Surrogate-model predictions

Crystal, Theory, Remark, Work of separation [J/m²]
AlB2(0001)/Ni2Ge(100), ML-estimated r2SCAN+rVV10, -, 3.09
Cu3VSe4(100)/NdN(100), ML-estimated r2SCAN+rVV10, -, 1.23
NdPt2(110)/HfGeTe4(010), ML-estimated r2SCAN+rVV10, this method failed a lab check: work of separation, 1.41
P6/mmm FeSn(10-10) on Fm-3m K2Pt(111), ML-estimated r2SCAN+rVV10, this method failed a lab check: work of separation, 1.21
Pd7Se2(001)/SrSnO3(001), ML-estimated r2SCAN+rVV10, this method failed a lab check: work of separation, 1.3
Ta4AlC3(0001)/wurtzite CuI(10-10), ML-estimated r2SCAN+rVV10, this method failed a lab check: work of separation, 1.49
Ca(111) on Sc2Si2O7(110) (thortveitite structure), ML-estimated r2SCAN+rVV10, this method failed a lab check: a work of adhesion's change between two substrates, 1.13
YAg(111)/fcc Co(111), ML-estimated r2SCAN+rVV10, -, 2.85
Cr(110)/MnP-structured IrSi(011), ML-estimated r2SCAN+rVV10, "this method has passed no lab check, and failed one on pairs that react", 3.61
Ba3GeO(010)/Sr4As2O(001), ML-estimated r2SCAN+rVV10, -, 0.71
Pm-3m VIr3(110) on F-43m InSb(110), ML-estimated r2SCAN+rVV10, this method failed a lab check: work of separation, 2.99
Ti8C5(01-12)/BaZrN2(001), ML-estimated r2SCAN+rVV10, this method failed a lab check: work of separation, 1.47
CuBS2(110)/MoSe2(0001), ML-estimated r2SCAN+rVV10, -, 0.3
BaAg2(121)/HfB2(10-11), ML-estimated r2SCAN+rVV10, -, 2
Nb2AlC(0001)/LiPd(0001), ML-estimated r2SCAN+rVV10, -, 4.35
CoSn(20-21)/ZrB2(0001), ML-estimated r2SCAN+rVV10, -, 3.87
Ba2ZnBi2(110)/Ba2ZnN2(110), ML-estimated r2SCAN+rVV10, -, 0.63
Ir(110)/VNi3(101), ML-estimated r2SCAN+rVV10, -, 6.95
TaGe2(10-10)/NiSi(011), ML-estimated r2SCAN+rVV10, -, 3.31
CrSb(10-10)/WSe2(0001), ML-estimated r2SCAN+rVV10, this method failed a lab check: work of separation, 0.28
Fm-3m MgSe(100) on Pna21 BiInO3(100), ML-estimated r2SCAN+rVV10, -, 0.91
NbAs(001)/SrPd5(10-10), ML-estimated r2SCAN+rVV10, -, 4.65
GdSb(100)/CaBr2(100), ML-estimated r2SCAN+rVV10, this method failed a lab check: work of separation, 0.63
P63/mmc Re(10-10) on Fm-3m ThN(100), ML-estimated r2SCAN+rVV10, -, 2.88
RbTmS2(0001)/AlAs(110), ML-estimated r2SCAN+rVV10, -, 0.19
RuB2(100)/Ni3N(11-21), ML-estimated r2SCAN+rVV10, -, 4.04
Cmcm ZrSi2(010) on C2/m Al2O3(100), ML-estimated r2SCAN+rVV10, this method failed a lab check: work of separation, 0.95
I4/mcm W2B(001) on Pca21 Bi2MoO6(110), ML-estimated r2SCAN+rVV10, this method failed a lab check: work of separation, 2.56
Ta6S(10-1)/YAlO3(001), ML-estimated r2SCAN+rVV10, this method failed a lab check: work of separation, 2.25
Cu3Au(111)/matlockite-structured LaOCl(001), ML-estimated r2SCAN+rVV10, this method failed a lab check: a work of adhesion's change between two substrates, 0.48
Pt(001)/tugarinovite-structured MoO2(010), ML-estimated r2SCAN+rVV10, "this method has passed no lab check, and failed one on pairs that react", 1.62
NaRhO2(0001)/BiGaO3(001), ML-estimated r2SCAN+rVV10, -, 0.81